Q: What does ML-r²SCAN+rVV10 and r²SCAN give for Na2SnSe3 (Cc)?
A: The size of hydrostatic d is 2.66 pC/N.

Task: estimate the ML-r²SCAN+rVV10 and r²SCAN result for Ba4Sb2Te (No. 122).
Answer: size of hydrostatic d 0.00 pC/N

Task: estimate the ML-DFT (r2SCAN) result for arsenic oxytrifluoride (No. 19).
Answer: size of hydrostatic d 0.00 pC/N

Task: estimate the ML-r²SCAN+U and HSE06 result for CaLaCdNbO6 (No. 7).
Answer: size of hydrostatic d 2.06 pC/N

Task: estimate the ML-DFT (r2SCAN) result for SrScPO (P63mc).
Answer: size of hydrostatic d 2.00 pC/N

Q: What does ML-DFT (r2SCAN) give for MgRhRe (No. 216)?
A: The size of hydrostatic d is 0.00 pC/N.

Q: What does ML-r²SCAN+rVV10 and r²SCAN give for BaAg2SiSeS3 (No. 1)?
A: The size of hydrostatic d is 1.74 pC/N.

Q: What does ML-r²SCAN+rVV10 and r²SCAN give for BeCd4Se5 (No. 160)?
A: The size of hydrostatic d is 0.37 pC/N.